Properties predicted by machine learning for materials that may not exist (not first-principles results):

With ML-HSE06 + spin-orbit coupling, we obtain for the In0.375Al0.625As0.5625P0.4375/GaAsP (P content 18.75%) interface, pseudomorphic on InP(001) (remark: this method failed a lab check) a VBO (first layer − the second layer) of -0.54 eV.

With ML-HSE06 + spin-orbit coupling, we obtain for ZnSe/Al0.375Ga0.625As0.8125P0.1875 on GaAs0.3125P0.6875(001) (remark: this method failed a lab check) a VBO (first layer − the second layer) of -0.66 eV.

Calculations on In0.8125Ga0.1875P0.625Sb0.375/AlAs on GaP(001) with ML-HSE06 + spin-orbit coupling (remark: this method failed a lab check) yield a VBO (first layer − the second layer) of 1.25 eV.

With ML-HSE06 + spin-orbit coupling, we obtain for In0.1875Ga0.8125As/Al0.4375Ga0.5625As0.25Sb0.75 on Al0.6875Ga0.3125As(001) (remark: this method failed a lab check) a VBO (first layer − the second layer) of -0.67 eV.

With ML-HSE06 + spin-orbit coupling, we obtain for GaAs/AlSb on GaSb(001) (remark: this method failed a lab check) a VBO (first layer − the second layer) of 0.16 eV.

Calculations on the SiGe (Ge content 81.25%)/SiGe (Ge content 12.5%) interface, pseudomorphic on Ge(001) with ML-HSE06 + spin-orbit coupling (remark: this method failed a lab check) yield a VBO (first layer − the second layer) of 0.33 eV.

Calculations on InAs/In0.625Al0.3125Ga0.0625As on GaSb(001) with ML-HSE06 + spin-orbit coupling (remark: this method failed a lab check) yield a VBO (first layer − the second layer) of 0.03 eV.

With ML-HSE06 + spin-orbit coupling, we obtain for the GaPSb (Sb content 25%)/InGaP (In content 12.5%) interface, pseudomorphic on GaAs(110) (remark: this method failed a lab check) a VBO (first layer − the second layer) of 0.42 eV.

Calculations on the InGaP (In content 93.75%)/InAlAs (In content 56.25%) interface, pseudomorphic on In0.875Al0.125As(001) with ML-HSE06 + spin-orbit coupling (remark: this method failed a lab check) yield a VBO (first layer − the second layer) of -0.13 eV.

With ML-HSE06 + spin-orbit coupling, we obtain for In0.5Ga0.5As/AlAs on InP(001) (remark: this method failed a lab check) a VBO (first layer − the second layer) of 0.40 eV.

Calculations on the AlAsSb (Sb content 25%)/Ge interface, pseudomorphic on InP(001) with ML-HSE06 + spin-orbit coupling (remark: this method failed a lab check) yield a VBO (first layer − the second layer) of -0.90 eV.

Calculations on the GaSb/Al0.3125Ga0.6875As0.75Sb0.25 interface, pseudomorphic on GaAs(001) with ML-HSE06 + spin-orbit coupling (remark: this method failed a lab check) yield a VBO (first layer − the second layer) of 0.92 eV.

With ML-HSE06 + spin-orbit coupling, we obtain for the Zn0.6875Cd0.3125S0.8125Te0.1875/AlP interface, pseudomorphic on GaAs(110) (remark: this method failed a lab check) a VBO (first layer − the second layer) of -0.11 eV.

With ML-HSE06 + spin-orbit coupling, we obtain for the InAlSb (In content 37.5%)/InGaAs (In content 75%) interface, pseudomorphic on InAs(110) (remark: this method failed a lab check) a VBO (first layer − the second layer) of 0.50 eV.

With ML-HSE06 + spin-orbit coupling, we obtain for In0.125Al0.875As0.375P0.625/GaAs0.5625Sb0.4375 on GaAs0.125P0.875(001) (remark: this method failed a lab check) a VBO (first layer − the second layer) of -1.47 eV.

With ML-HSE06 + spin-orbit coupling, we obtain for the In0.25Al0.75As0.4375P0.5625/In0.625Ga0.375As0.1875P0.8125 interface, pseudomorphic on InP(001) (remark: this method failed a lab check) a VBO (first layer − the second layer) of -0.18 eV.

Calculations on the GaAsSb (Sb content 93.75%)/InAsP (P content 12.5%) interface, pseudomorphic on InP(001) with ML-HSE06 + spin-orbit coupling (remark: this method failed a lab check) yield a VBO (first layer − the second layer) of 0.71 eV.

With ML-HSE06 + spin-orbit coupling, we obtain for the InPSb (Sb content 18.75%)/GaPSb (Sb content 75%) interface, pseudomorphic on InP(001) (remark: this method failed a lab check) a VBO (first layer − the second layer) of -0.47 eV.

Calculations on the AlGaAs (Al content 87.5%)/AlAsSb (Sb content 31.25%) interface, pseudomorphic on InP(001) with ML-HSE06 + spin-orbit coupling (remark: this method failed a lab check) yield a VBO (first layer − the second layer) of -0.21 eV.

Calculations on Al0.6875Ga0.3125N/InN on GaN(10−10) with ML-HSE06 + spin-orbit coupling (remark: this method failed a lab check) yield a VBO (first layer − the second layer) of -1.07 eV.

Calculations on the In0.5Al0.125Ga0.375As/In0.625Al0.1875Ga0.1875As interface, pseudomorphic on InP(001) with ML-HSE06 + spin-orbit coupling (remark: this method failed a lab check) yield a VBO (first layer − the second layer) of 0.01 eV.

With ML-HSE06 + spin-orbit coupling, we obtain for the InAlP (In content 68.75%)/AlAsSb (Sb content 87.5%) interface, pseudomorphic on In0.5Al0.5As(001) (remark: this method failed a lab check) a VBO (first layer − the second layer) of -0.89 eV.

With ML-HSE06 + spin-orbit coupling, we obtain for the In0.75Ga0.25As0.75Sb0.25/In0.875Ga0.125As0.3125P0.6875 interface, pseudomorphic on InP(001) (remark: this method failed a lab check) a VBO (first layer − the second layer) of 0.67 eV.

Calculations on CdS/In0.75Al0.25As0.75P0.25 on GaSb(001) with ML-HSE06 + spin-orbit coupling (remark: this method failed a lab check) yield a VBO (first layer − the second layer) of -1.08 eV.